Task: estimate the ML-evGW0 result for GeSe6Si2 (C2/c).
Answer: predicted energy gap 2.68 eV

Q: What does ML-HSE06 hybrid DFT give for Al4Co2MgO10 (I4mm)?
A: The predicted energy gap is 3.93 eV.

Q: What does ML-DD-r²SCANH give for (MnO2)2(MoO3) (P21)?
A: The predicted energy gap is 2.51 eV.

Task: estimate the ML-HSE06 hybrid DFT result for AuScSnS3 (Cmcm).
Answer: predicted energy gap 1.03 eV